Compound & Space group & Functional & Total infrared intensity [km/mol] \\
\hline
Sr$_{2}$P$_{2}$H$_{28}$C$_{17}$O$_{23}$ & P$\bar{1}$ & ML-PBEsol+U & 39550 \\
La$_{2}$O$_{2}$(TeO$_{3}$) & Aem2 & ML-r2SCAN+rVV10 and r2SCAN & 6495 \\
MgCdSe$_{2}$ & I$\bar{4}$2d & ML-r2SCAN+rVV10 and r2SCAN & 894 \\
cesium tetrathioantimonate & Pnma & ML-r2SCAN+rVV10 and r2SCAN & 1346 \\
V(AsO$_{4}$)F & P4$_{1}$ & ML-r2SCAN+U and HSE06 & 7073 \\
VON & P2$_{1}$/c & ML-DFT (r2SCAN) & 5664 \\
SrCoRuO$_{5}$ & C2/c & ML-r2SCAN+U and HSE06 & 13467 \\
Lu$_{15}$YO$_{24}$ & C2 & ML-DFT (r2SCAN) & 28647 \\
CuCoSiS4 & Imma & ML-DFT (r2SCAN) & 1402 \\
KCo$_{3}$ & I4/mcm & ML-DFT (r2SCAN) & 732 \\
europium(III) oxide & P2$_{1}$/c & ML-DFT (r2SCAN) & 4044 \\
IrSO$_{4}$ & Cc & ML-DFT (r2SCAN) & 4410 \\
tetraindium tritelluride & Pnnm & ML-r2SCAN+rVV10 and r2SCAN & 1437 \\
CI$_{4}$RbN$_{3}$ & Pnma & ML-r2SCAN+rVV10 and r2SCAN & 2751 \\
NbSI & R3m & ML-r2SCAN+rVV10 and HSE06 & 151 \\
K$_{2}$O$_{2}$PtRb & Pnnm, orthorhombic & ML-r2SCAN+U and HSE06 & 1855 \\
RbScO2 & R-3m & ML-DFT (r2SCAN) & 3358 \\
BNH & P2$_{1}$/c & ML-DFT (r2SCAN) & 2017 \\
Sb6O13 & Imm2 & ML-r2SCAN+U and HSE06 & 17137 \\
zirconium pyroarsenate & Fdd2 & ML-r2SCAN+U and HSE06 & 9476 \\
TlBiSb$_{2}$Se$_{6}$ & P2$_{1}$ & ML-DFT (r2SCAN) & 3125 \\
Bi$_{15}$AlO$_{24}$ & C2 & ML-DFT (r2SCAN) & 40280 \\
CrSiF$_{6}$ & P$\bar{1}$ & ML-r2SCAN+U and HSE06 & 2868 \\
CsNdO$_{2}$ & R$\bar{3}$m & ML-DFT (r2SCAN) & 2930 \\